# Values estimated by a neural network for materials that may not exist

crystal	space group	case	method	remark	result
Ir5 Ni1 Zr6	Immm	-	ML-r2SCAN meta-GGA	-	reflectance (650 nm) 55.5 %
Fe6 Ge4 Zn1	R-3m	(10-11) slab	ML-r2SCAN meta-GGA	-	tensile surface stress averaged over directions 1.62 N/m
Cl23 In7 Mg1 Mo6	P-1	-	ML-r²SCAN+rVV10	-	distance to the next conduction band 0.06 eV
Chevrel phase HoMo<sub>6</sub>Se<sub>8</sub>	-	-	ML-r2SCAN meta-GGA	-	mean sound speed 2.55 km/s
Ga1 O8 Sr4 Ta1	Cmmm	(150) slab, from the bulk band edges	ML-r2SCAN meta-GGA	-	electron affinity 0.44 eV
Ba2 Ni3 S2	R-3m	-	ML-r2SCAN meta-GGA	-	sunlight absorbed by an opaque piece 58.5 %
Ag2 Mg1 Rh1	I4/mmm	-	ML-r2SCAN meta-GGA	-	elastic constant (C44) 66.6 GPa
O5 Ti1 Y2	Pnma	Mg<sub>Ti</sub> defect	ML-HSE06 hybrid DFT	further charges may be stable	transition level below conduction band (+1/0) 4.45 eV
Co3 Ge3 Si2	P-62m	-	ML-r2SCAN meta-GGA	-	elastic constant (C13) 94 GPa
Bi1 Cl6 Co1 Rb1	C2	-	ML-r²SCAN+U+rVV10	-	highest longitudinal phonon frequency at gamma 272 cm-1
Ba4PtGa	C2/c	-	ML-r2SCAN meta-GGA	-	resistivity times mean free path along worst axis 76 ×10⁻¹⁶ Ω m²
Ba1 Mg1 S3 Zn1	Cmcm	-	ML-r²SCAN+rVV10	-	predicted least direct gap slope with log volume 1.13 eV
Ag1 Co3 Y4	R-3m	-	ML-r2SCAN meta-GGA	-	elastic constant (C33) 131 GPa
GaAsP (68.75% P)/AlGaAs (6.25% Al) (substrate: AlAs<sub>0.375</sub>P<sub>0.625</sub>(001))	-	-	ML-HSE06 with spin–orbit coupling	-	predicted second layer's gap 1.47 eV
Br8 H30 O4 Pt1 Si14	P-1	-	ML-r²SCAN+rVV10 shifted to the HSE06 gap	-	onset of direct absorption at 10 per μm 4.05 eV
NiTiSi3O9	P2/c	at 300 K	ML-r2SCAN meta-GGA	-	median lifetime (heat carriers) 10.5 ps
Co4 Fe2 Mn1 Mo1	I4/mmm	-	ML-r2SCAN meta-GGA	-	cohesive energy 4.65 eV/atom
alpha2-Au<sub>3</sub>Zn	-	-	ML-r2SCAN meta-GGA	-	plasmonic quality −ε1/ε2 at 633 nm 1.51
N31 Ti24	Cmmm	-	ML-r2SCAN meta-GGA	-	resistivity times mean free path 43.8 ×10⁻¹⁶ Ω m²
amorphous (La<sub>2</sub>O<sub>3</sub>)<sub>0.29</sub>(HfO<sub>2</sub>)<sub>0.452</sub>(TiO<sub>2</sub>)<sub>0.258</sub>	-	-	ML-r²SCAN with HSE06's shift	a learned potential made the glass; this method failed a lab check	refractive index at 633 nm 2.101
Al7 In1 O32 V8	Pnnm	-	ML-r²SCAN+U	-	volume 12.1 Å³ per atom
Cd6 Li1	P4/mmm	-	ML-r2SCAN meta-GGA	-	longitudinal sound speed 3.03 km/s
Ba2Am(BO3)2Cl	P21/m	-	ML-r²SCAN shifted to the HSE06 gap	-	refractive index at long wavelengths 1.74
Ge10 H10 Ni2 O2	C2/c	-	ML-r²SCAN+rVV10	-	elastic constant (C66) 11.8 GPa
SrAgTeF	P4/nmm	-	ML-r2SCAN meta-GGA	-	mean phonon frequency 129 cm-1
Nb1 Rh2	Cmmm	-	ML-r2SCAN meta-GGA	-	colour CIELAB (L*) 83.2
SrGe2As2	Pca21	-	ML-r²SCAN+rVV10	-	distance to the next conduction band 0.06 eV
Co3 Pt1 Sc2	R-3m	-	ML-r2SCAN meta-GGA	-	reflectance (450 nm) 55.0 %
O8 Si2 Sr3 Zn1	C2/c	at 300 K	ML-r2SCAN meta-GGA	-	median lifetime (heat carriers) 2.18 ps
Ag1 In16 Ni3 Zr6	P6<sub>3</sub>/mmc	-	ML-r2SCAN meta-GGA	-	transverse sound speed 2.25 km/s
Cs12 Hg2 S8 Se1	Fmm2	-	ML-r²SCAN+rVV10 and r²SCAN	-	elastic constant (C44) 7.1 GPa
In1 Sc4 Zr1	Pmmm	-	ML-r2SCAN meta-GGA	-	colour CIELAB (L*) 77.3